Predictions of a model fitted to DFT for materials that may not exist (not simulated directly).

Compound  Symmetry  Functional  Maximum shear piezoelectric charge constant [pC/N]
BeGeO3  P63cm  ML-r2SCAN meta-GGA  1.17
yttrium oxyorthogermanate  Cmc21, orthorhombic  ML-r2SCAN meta-GGA  5.0
Ba6Ca6Zn3Sb7P3  P3m1  ML-r2SCAN meta-GGA  5.7
LaAlN2  P-4m2, tetragonal  ML-r2SCAN meta-GGA  34
Al2ZnCdSb2Te2  Cm, monoclinic  ML-r²SCAN+rVV10 and r²SCAN  2.18
Cd5OS4  R3m, rhombohedral  ML-r²SCAN+rVV10 and r²SCAN  18.3
CdBi2TiO6  R3, rhombohedral  ML-r2SCAN meta-GGA  235
LiH2AsF4  Pna21, orthorhombic  ML-r2SCAN meta-GGA  16.8
BaV2O6  C2  ML-r²SCAN+U  16.7
Zr2Pd2InSb  I-42d, tetragonal  ML-r2SCAN meta-GGA  1.46
PbMoO3  P41, tetragonal  ML-r2SCAN meta-GGA  11.8
Co2VO3(SbO4)  Cm, monoclinic  ML-r²SCAN+U and HSE06  20.4